formula	symmetry	case	functional	remark	result
amorphous HfSiO4–W3Cd interface	-	-	ML-r²SCAN	a learned potential made the glass	rigid work of separation 0.79 J m-2
ordered Hg0.2Mg0.8Se	P21	carriers: both	ML-HSE06 with spin-orbit coupling where it matters, over all directions	-	effective mass of electrons 0.240 m0
Zn2MgLaSi2	P-3m1	-	ML-r²SCAN	-	E_f -0.37 eV/atom
a-S18Te82	-	-	ML-r2SCAN+rVV10	a learned potential made the glass	modulus of elasticity in tension 18.4 GPa
calcium nitride fluoride (Ca2NF)	P1	-	ML-r2SCAN+rVV10	-	predicted electronic band gap 2.01 eV
TiTm2Sr3O8	P-1	-	ML-r²SCAN	-	effective mass of electrons 2.42 m0
Ta4RuTe4	I4122	-	ML-r²SCAN	-	E_f -0.32 eV/atom
GaSb–In0.5Al0.5As0.75Sb0.25 heterointerface (substrate: In0.25Ga0.75As(110))	-	-	ML-HSE06 + SOC	this method failed a lab check	valence band lineup (first layer measured from the second layer) 0.80 eV